Estimated by a model fitted to DFT

We ran ML-estimated r2SCAN+rVV10 on CuSe₂(001) (Pnnm) covered by CaTi₂O₄(001) (Cmcm) and found that its work of separation is 1.7 J/m².

We ran ML-estimated r2SCAN+rVV10 on KMgF₃(100) (Pm-3m) covered by Nb(110) (Im-3m) (remark: this method failed a lab check: work of separation) and found that its work of separation is 0.8 J/m².

When Mo₂B(211) (I4/mcm) covered by Ni₃Se₂(10-11) (R32) is calculated with ML-estimated r2SCAN+rVV10, the work of separation is 2.6 J/m².

When CaF₂(111) (Fm-3m) covered by AlP(111)A (F-43m) is calculated with ML-estimated r2SCAN+rVV10, the work of separation is 1.1 J/m².

When SiO₂(101) (I-42d) covered by Cu₃Al(100) (Pmmn) is calculated with ML-estimated r2SCAN+rVV10 (remark: this method failed a lab check: work of separation), the work of separation is 1.8 J/m².

We ran ML-estimated r2SCAN+rVV10 on Nb₃Se₄(10-10) (P6₃/m) covered by PtSb(10-10) (P6₃/mmc) and found that its work of separation is 1.1 J/m².

We ran ML-estimated r2SCAN+rVV10 on P-421m BaSe3(100) on P63mc ZnS(10-10) [4H polytype] and found that its work of separation is 0.5 J/m².

We ran ML-estimated r2SCAN+rVV10 on Pm-3m LaMg(100) on P63/mmc Cr2AlC(0001) and found that its work of separation is 2.8 J/m².

We ran ML-estimated r2SCAN+rVV10 on TiW(110) (Fd-3m) [bcc (110)] covered by W(110) (Pm-3n) and found that its work of separation is 5.5 J/m².

We ran ML-estimated r2SCAN+rVV10 on CdP₂(100) (Pna2₁) covered by ScTaO₄(110) (P2/c) and found that its work of separation is 0.5 J/m².

When Pm-3m Ti3AlC(111) on Fm-3m Cu(111) is calculated with ML-estimated r2SCAN+rVV10, the work of separation is 3.8 J/m².

We ran ML-estimated r2SCAN+rVV10 on CdCN₂(01-12) (R-3m) covered by C(0001) (P6₃/mmc) (remark: this method failed a lab check: work of separation) and found that its work of separation is 0.4 J/m².

We ran ML-estimated r2SCAN+rVV10 on Ti₅Al₂C₃(0001) (R-3m) covered by TaC(100) (Fm-3m) and found that its work of separation is 3.9 J/m².

When Fm-3m TaC(100) on Pm-3m ThTe(100) is calculated with ML-estimated r2SCAN+rVV10, the work of separation is 2.8 J/m².

When B-terminated Mo₂B(001) with a Ca(001) overlayer is calculated with ML-estimated r2SCAN+rVV10 (remark: this method has passed no lab check, and failed one on pairs that react), the work of separation is 2.5 J/m².

We ran ML-estimated r2SCAN+rVV10 on GdNbO₄(010) (C2/c) covered by NaInSe₂(10-14) (R-3m) and found that its work of separation is 0.4 J/m².

We ran ML-estimated r2SCAN+rVV10 on InGaO₃(10-12) (P6₃/mmc) covered by YOF(0001) (R-3m) and found that its work of separation is 1.2 J/m².

We ran ML-estimated r2SCAN+rVV10 on Au₂O₃(110) (Fdd2) covered by Pt(110) (Fm-3m) (remark: this method failed a lab check: work of separation) and found that its work of separation is 3.3 J/m².

We ran ML-estimated r2SCAN+rVV10 on NaH(100) (Fm-3m) covered by Er(10-10) (P6₃/mmc) (remark: this method failed a lab check: work of separation) and found that its work of separation is 0.8 J/m².

We ran ML-estimated r2SCAN+rVV10 on Rh₂P(111) (Fm-3m) covered by Ta₂Ni(101) (I4/mcm) and found that its work of separation is 4.2 J/m².

We ran ML-estimated r2SCAN+rVV10 on ZnWO₄(010) (P2/c) covered by HgF₂(110) (Fm-3m) and found that its work of separation is 0.7 J/m².

When MgSiAs₂(101) (I-42d) covered by PtAs₂(100) (Pa-3) is calculated with ML-estimated r2SCAN+rVV10, the work of separation is 1.1 J/m².

We ran ML-estimated r2SCAN+rVV10 on AgScO₂(0001) (R-3m) covered by Bi₂O₂Se(112) (I4/mmm) and found that its work of separation is 1.5 J/m².

When P6/mmm YB2(10-11) on R-3m SrCN2(01-12) is calculated with ML-estimated r2SCAN+rVV10 (remark: this method failed a lab check: work of separation), the work of separation is 1.1 J/m².